Estimates, from a fitted model

Table. ML-estimated C_44 [GPa].
Fe0.85Mn0.15 118
Zr0.41V0.59 22.7
Y0.05Tb0.95 21.9
Sc0.26Al0.74N 105
Zr0.99Ti0.01C0.94 160
Ni0.7Cu0.3 99
Al0.8Co6.32Ti0.088Mo0.792 145
O0.92S0.08 2.64
Br9Fe2K3 (P63/mmc, No. 194) 5.9
ScAg5Se4 16.7
Mn0.01Fe0.99TeO3 (R-3c, No. 167) 34.3
NbSnCu2 (Fm-3m, No. 225) 76
Cs3AlGa2P4 11.6
Yb2CdHgTe5 17.5
Si0.88Ge0.12 73
Hf3Co4Te6Ge3O28 43.5
DyTaS4 22.7
NaCdF3 17.9
Hf0.75Fe0.25C0.967 153
SmTl9S6 12.9
Ni5Sn2Ge 54
Te0.995S0.005 30.9
Al0.6Ga0.2Ni6.32Se0.88 96
FeAg 64
Pt0.8Mn0.2 (Fm-3m, No. 225) 107
Pr4Tb 16.8
F2 1.66
K5Ca3Cd2F15 19.4
Ba4ReSCl10 13.8
Er2SiP2O10 64
Cr0.42Ga0.6O2 36.0
Al0.58Y0.42N 99